Machine-learning estimates, not calculations

- 4H-silicon carbide, complex formed by a vanadium interstitial defect and Ca replacing Si: ML-HSE06 binding energy of the complex (neutral pair from neutral constituents, positive if bound) 4.31 eV
- HfZrO4 in Pc, substitutional boron on the zirconium sublattice next to silicon substituting for zirconium, an ordered alloy: ML-predicted HSE06 binding energy of the complex formed via B_Zr(0) + Si_Zr(+1) → B_Zr–Si_Zr(+1) 0.9 eV